Rough figures, taken from calculations and perturbed at random

AlN, Zn_Al-Li_Al complex
functional: approximate HSE06 hybrid DFT
binding energy (positive if they attract) (Li_Al(-1) + Zn_Al(-1) → Li_Al–Zn_Al(-2)): -0.34 eV

m-ZrO₂, N_O-C_O complex
functional: approximate HSE06 hybrid DFT
remark: a level of C_O–N_O may be missing
transition level above valence band (+2/+1): 3.18 eV

m-HfO₂, Mg_Hf-Lu_Hf complex
functional: approximate HSE06 hybrid DFT
remark: the host may rearrange around Lu_Hf–Mg_Hf(+1); the host may rearrange around Lu_Hf–Mg_Hf(0)
transition level above valence band (+1/0): 0.33 eV

alpha-Al₂O₃, Mg_Al-Ca_Al complex
functional: approximate HSE06 hybrid DFT
remark: the host may rearrange around Ca_Al–Mg_Al(+1)
binding energy (positive if they attract) (Ca_Al(+1) + Mg_Al(0) → Ca_Al–Mg_Al(+1)): 1.23 eV